Calculated results with some random noise added

Formula  Space group  Case  Functional  Remark  Result
MgO  Fm-3m  B substituting for Mg paired with B replacing a Mg atom  approximate HSE06  -  transition level below conduction band (+2/0) 2.82 eV
diamond  -  substitutional oxygen on the carbon sublattice beside arsenic at a carbon site  approximate HSE06  As_C–O_C(0) has rearranged away from the named sites; As_C–O_C(-1) is lower with its parts further apart  energy of the 0/-1 transition below the conduction band bottom 1.96 eV